# ML estimates for materials that may not exist

Mg2SSe [I-42d], at 300 K by ML-r²SCAN -> isochoric heat capacity 1.5 MJ/(m³ K)
tetragonal CaNdZnO3Cl [P4/nmm], temp. 300 K by ML-r²SCAN -> isochoric heat capacity 2.3 MJ/(m³ K)
La8Mg3Os2Se8O11 [P-1], at 300 K by ML-r2SCAN+rVV10 -> isochoric heat capacity 2.0 MJ/(m³ K)
triclinic SrCa2PbSe4 [P1], temp. 300 K by ML-r2SCAN+rVV10 -> isochoric heat capacity 1.4 MJ/(m³ K)
CsY(SO4)2 [P21/m], at 300 K by ML-r²SCAN -> isochoric heat capacity 1.8 MJ/(m³ K)
triclinic Rb2BaSnSe4 [P1], temp. 300 K by ML-r2SCAN+rVV10 -> isochoric heat capacity 1.1 MJ/(m³ K)
triclinic Mn2Sn8As3P9S12O36 [P1], temp. 300 K by ML-r2SCAN+U -> isochoric heat capacity 1.8 MJ/(m³ K)
Sc2Co3O8 [P-1], at 300 K by ML-r2SCAN+U -> isochoric heat capacity 2.9 MJ/(m³ K)
monoclinic Cs2Zn2HfSeS4 [C2/c], temp. 300 K by ML-r²SCAN -> isochoric heat capacity 1.4 MJ/(m³ K)
NaBa4B3N6 [Im-3m], at 300 K by ML-r²SCAN -> isochoric heat capacity 1.8 MJ/(m³ K)
monoclinic FrIn3Te3S3 [C2/m], temp. 300 K by ML-r2SCAN+rVV10 -> isochoric heat capacity 1.2 MJ/(m³ K)
triclinic Gd2Ge2O7 [P-1], temp. 300 K by ML-r²SCAN -> isochoric heat capacity 2.4 MJ/(m³ K)
rhombohedral Ca4Nb2TeS12 [R3m], temp. 300 K by ML-r²SCAN -> isochoric heat capacity 1.6 MJ/(m³ K)
orthorhombic NaSbS2 [Pnma], temp. 300 K by ML-r2SCAN+rVV10 -> isochoric heat capacity 1.6 MJ/(m³ K)
triclinic Tm2V2O7 [P-1], temp. 300 K by ML-r2SCAN+U -> isochoric heat capacity 2.3 MJ/(m³ K)
triclinic Sr3Sc2TiW4O20 [P-1], temp. 300 K by ML-r²SCAN -> isochoric heat capacity 2.3 MJ/(m³ K)
monoclinic Ag3Bi2Te3S6O21 [Pm], temp. 300 K by ML-r²SCAN -> isochoric heat capacity 2.0 MJ/(m³ K)
tetragonal HfTiO4 [I4_1md], temp. 300 K by ML-r²SCAN -> isochoric heat capacity 2.8 MJ/(m³ K)
triclinic Al2ZrO5 [P-1], temp. 300 K by ML-r²SCAN -> isochoric heat capacity 2.8 MJ/(m³ K)
rhombohedral Li3Si9B36P [R3m], temp. 300 K by ML-r²SCAN -> isochoric heat capacity 2.3 MJ/(m³ K)
tetragonal Ca2C3 [P4/mnc], temp. 300 K by ML-r²SCAN -> isochoric heat capacity 1.9 MJ/(m³ K)
orthorhombic SrSnN2 [Cmce], temp. 300 K by ML-r²SCAN -> isochoric heat capacity 2.1 MJ/(m³ K)
ZrTi2O6 [Cm], at 300 K by ML-r²SCAN -> isochoric heat capacity 2.7 MJ/(m³ K)
monoclinic Ho2RuO6 [P2_1/c], temp. 300 K by ML-r²SCAN -> isochoric heat capacity 2.6 MJ/(m³ K)